Estimates from a network trained on simulations:

Compound  Symmetry  Method  Index of refraction along c at a wavelength of 589 nm
Ba3Ti3MnBe2O14  P-1  ML-r2SCAN+U shifted to the HSE06 gap  2.26
Sr2TaN3  Cmce  ML-r2SCAN shifted to the HSE06 gap  2.43
Th6TeH6Se6S2  R-3m  ML-r2SCAN+rVV10 shifted to the HSE06 gap  2.91
Ba6HoSc(BO3)6  R-3  ML-r2SCAN shifted to the HSE06 gap  1.79
Th2H2TeO2  R-3m  ML-r2SCAN+rVV10 shifted to the HSE06 gap  2.74
Gd2(CN2)NCl  C2  ML-r2SCAN shifted to the HSE06 gap  2.30
MgAl2Te4  I-4  ML-r2SCAN+rVV10 shifted to the HSE06 gap  2.74
MnScKBr6  P312  ML-r2SCAN+U+rVV10 shifted to the HSE06 gap  1.86
CsBa2TaO5  Immm  ML-r2SCAN shifted to the HSE06 gap  1.98
BaPt(BO3)2  R-3  ML-r2SCAN shifted to the HSE06 gap  1.88
RbLaSe2  R-3m  ML-r2SCAN+rVV10 shifted to the HSE06 gap  2.25
Cs3Pa3Ge2O13  P-62c  ML-r2SCAN+U shifted to the HSE06 gap  1.90
Ag3Br2F  Cmc21  ML-r2SCAN shifted to the HSE06 gap  2.17
RbCeBaS3  Cmcm  ML-r2SCAN+rVV10 shifted to the HSE06 gap  2.01
ScMnF4  I41md  ML-r2SCAN+U shifted to the HSE06 gap  1.55
MgMnAl2O6  R-3  ML-r2SCAN+U shifted to the HSE06 gap  2.02
CaCr(VO4)2  P-3  ML-r2SCAN+U shifted to the HSE06 gap  2.31
TlCr(CO3)2  R-3  ML-r2SCAN+U shifted to the HSE06 gap  1.79
Cs2As2Se6  Immm  ML-r2SCAN+rVV10 shifted to the HSE06 gap  2.83
AlTl3Br6Cl2F4  P21/m  ML-r2SCAN+rVV10 shifted to the HSE06 gap  2.20
K4ScTi6CoCl24  Pmc21  ML-r2SCAN+U+rVV10 shifted to the HSE06 gap  1.89
Mn2(AsS4)(SH)  Pnnm  ML-r2SCAN+U shifted to the HSE06 gap  2.89
KAlTaO3F3  I212121  ML-r2SCAN shifted to the HSE06 gap  1.64
EuBiTe2O9  C2/c  ML-r2SCAN shifted to the HSE06 gap  2.07
Ba2CeCu2Se5  C2/m  ML-r2SCAN shifted to the HSE06 gap  3.04
AlBr  R-3m  ML-r2SCAN+rVV10 shifted to the HSE06 gap  2.67
Ba2CaGa2Se6  I4/mmm  ML-r2SCAN shifted to the HSE06 gap  2.63
Ra2Ag5P3S10  P-1  ML-r2SCAN shifted to the HSE06 gap+SOC  2.53
CaMnO2  Pnma  ML-r2SCAN+U shifted to the HSE06 gap  2.03
CuAlSeTe  I212121  ML-r2SCAN shifted to the HSE06 gap  2.98
La2Co2O3Se2  I4/mmm  ML-r2SCAN shifted to the HSE06 gap  2.37
BaPtP2O7  Pnma  ML-r2SCAN shifted to the HSE06 gap  1.80